Estimated by a model fitted to DFT

{"formula": "diamond cubic Si", "sg": "Fd-3m, cubic", "case": "Zr–Ni complex (Zr_{Si}–Ni_{i})", "xc": "surrogate HSE06 hybrid DFT", "pairing energy (positive means attraction) for Zr_{Si}⁰ + Ni_{i}⁰ + h⁺ ⇌ (Zr_{Si}-Ni_{i})⁺¹ [eV]": 0.36}
{"formula": "o-HfO2", "sg": "Pca2_1, orthorhombic", "case": "Ni–Si complex (NiHf–SiHf)", "xc": "estimated HSE06 hybrid DFT", "pairing energy (positive means attraction) for neutral defects [eV]": 0.82}